Estimated by a model fitted to DFT

Within ML-predicted r²SCAN+rVV10, Nd(0001) (P6₃/mmc)/BeSe(111)A (F-43m) (remark: this method failed a lab check: work of separation) is found to have an ideal work of separation (W_sep) of 1.9 J/m2.
Within ML-predicted r²SCAN+rVV10, NiAl(110) on Zr-terminated SrZrO₃(101) (remark: this method failed a lab check: a work of adhesion's change between two substrates) is found to have a separation work of 1.4 J/m2.
Within ML-predicted r²SCAN+rVV10, Pm-3m FeRh(111) on P63/mmc Tc(0001) is found to have an ideal work of separation (W_sep) of 4.4 J/m2.
Within ML-predicted r²SCAN+rVV10, Ir(110) (Fm-3m)/Co₂MnSi(211) (Fm-3m) is found to have an ideal work of separation (W_sep) of 5.6 J/m2.
RbErS₂(10-14) (R-3m)/CuBSe₂(110) (I-42d) was studied in ML-predicted r²SCAN+rVV10, where its ideal work of separation (W_sep) equals 0.4 J/m2.
Within ML-predicted r²SCAN+rVV10, Cmc21 WP2(021) on P63mc MgTe(10-10) (remark: this method failed a lab check: work of separation) is found to have an ideal work of separation (W_sep) of 0.8 J/m2.
Ti₃SiC₂(0001) (P6₃/mmc)/B₆O(0001) (R-3m) was studied in ML-predicted r²SCAN+rVV10 (remark: this method failed a lab check: work of separation), where its ideal work of separation (W_sep) equals 4.9 J/m2.
Ag₂F(01-11) (P-3m1)/Sc₂S₃(001) (Fddd) was studied in ML-predicted r²SCAN+rVV10 (remark: this method failed a lab check: work of separation), where its ideal work of separation (W_sep) equals 1.2 J/m2.
Sr₃V₂O₈(01-12) (R-3m)/LaCrO₃(001) (Pnma) was studied in ML-predicted r²SCAN+rVV10, where its ideal work of separation (W_sep) equals 1.6 J/m2.
MoSe₂(0001) (P6₃/mmc)/K₂PtCl₆(111) (Fm-3m) was studied in ML-predicted r²SCAN+rVV10, where its ideal work of separation (W_sep) equals 0.3 J/m2.
DyH₂(111) (Fm-3m)/KCl(100) (Fm-3m) was studied in ML-predicted r²SCAN+rVV10 (remark: this method failed a lab check: work of separation), where its ideal work of separation (W_sep) equals 0.2 J/m2.
LaBi(100) (Fm-3m)/NbN(100) (Fm-3m) was studied in ML-predicted r²SCAN+rVV10, where its ideal work of separation (W_sep) equals 1.2 J/m2.
Within ML-predicted r²SCAN+rVV10, Be(0001) on IrO2(101) (rutile structure) (remark: this method has passed no lab check, and failed one on pairs that react) is found to have a separation work of 4.7 J/m2.
P63/mmc NiAs(10-10) on R-3m MoB2(01-12) was studied in ML-predicted r²SCAN+rVV10, where its ideal work of separation (W_sep) equals 2.3 J/m2.
Pd₂B(110) (Pnnm)/Sm(0001) (P6₃/mmc) was studied in ML-predicted r²SCAN+rVV10, where its ideal work of separation (W_sep) equals 3.1 J/m2.
Within ML-predicted r²SCAN+rVV10, Ba₃V₂O₈(0001) (R-3m)/MoS₂(0001) (P6₃/mmc) is found to have an ideal work of separation (W_sep) of 0.3 J/m2.